Neural-network predictions (not calculations):

ML-r2SCAN meta-GGA run on MnCoGe [P3m1], (0001) surface finished: work function = 3.9 eV
ML-r2SCAN meta-GGA run on orthorhombic LuIrB2 [No. 62], (210) face finished: work function = 4.1 eV
ML-r2SCAN meta-GGA run on tetragonal Y5PdTe4 [No. 87], (121) face finished: work function = 3.2 eV
ML-r2SCAN meta-GGA run on SbAl8 [I4/mmm], (411) surface finished: work function = 4.1 eV
ML-r2SCAN meta-GGA run on Rh5Pd4 [I4/mmm], (100) surface finished: work function = 4.7 eV
ML-r2SCAN meta-GGA run on monoclinic ZnIn2Ni2Ru10Rh14 [No. 7], (010) face finished: work function = 4.7 eV
ML-r2SCAN meta-GGA run on monoclinic CaLa3Ir [No. 5], (001) face finished: work function = 2.7 eV
ML-r2SCAN meta-GGA run on Ac2La2Ge2C [P2/m], (012) surface finished: work function = 2.7 eV